# ML estimates (not simulated directly)

[ML-DFT (r2SCAN)] WCuKS₄ (space group I4̄): static dielectric constant = 7
[ML-DFT (r2SCAN)] CrB6O12 (space group R-3): static dielectric constant = 8
[ML-r²SCAN and r²SCAN+rVV10] AlBeAgTe₃ (space group Cc): static dielectric constant = 10
[ML-DFT (r2SCAN)] NpYTe₄ (space group Pc): static dielectric constant = 24
[ML-DFT (r2SCAN)] Cu₃RbS₂ (space group P3̄m1): static dielectric constant = 7
[ML-DFT (r2SCAN)] Cs2ZnRu(CN)6 (space group Fm-3m): static dielectric constant = 8
[ML-r²SCAN and r²SCAN+rVV10] Al₂Se₂S (space group C2/m): static dielectric constant = 9
[ML-r²SCAN and r²SCAN+rVV10] C₁₈H₁₄Br₄N₂O₆ (space group P1̄): static dielectric constant = 4.4
[ML-DFT (r2SCAN)] PdCa₁₆Si₇O₃₂ (space group Cm): static dielectric constant = 12
[ML-DFT (r2SCAN)] In₆Sc₂Ca₇Te₁₃ (space group R3̄m): static dielectric constant = 29
[ML-HSEsol] Al₄Sc₃Ge₂AsS₅ (space group R3̄c): static dielectric constant = 15
[ML-r²SCAN+U and HSE06] Ti₃NiBaMgO₉ (space group P3): static dielectric constant = 21
[ML-r²SCAN and r²SCAN+rVV10] SrAg2SnS4 (space group I-42m): static dielectric constant = 12
[ML-r²SCAN and PBEsol+U] Ru₂Lu₅O₁₂ (space group C2/m): static dielectric constant = 18
[ML-hybrid DFT (HSE06)] ScLiC₂O₆ (space group C2/c): static dielectric constant = 9
[ML-r²SCAN and r²SCAN+rVV10] Sn₃HfO₄F₁₂ (space group Cmmm): static dielectric constant = 8
[ML-DFT (r2SCAN)] Nd₃SeO₄F₃ (space group R3): static dielectric constant = 14
[ML-r²SCAN+U and HSE06] TaAuO₄ (space group P2/c): static dielectric constant = 15
[ML-r²SCAN and r²SCAN+rVV10] ordered In₀.₅Al₀.₅S (space group C2/m): static dielectric constant = 18
[ML-DFT (r2SCAN)] TiAgCsO₃ (space group C2/c): static dielectric constant = 12
[ML-r²SCANh] TiCd₂O₄ (space group Pbam): static dielectric constant = 46
[ML-DFT (r2SCAN)] NiLa₂O₅ (space group Pc): static dielectric constant = 25
[ML-DFT (r2SCAN)] InYBa₃O₆ (space group R3̄c): static dielectric constant = 17
[ML-r²SCAN and r²SCAN+rVV10] GaNaK₂As₂ (space group Ibam): static dielectric constant = 11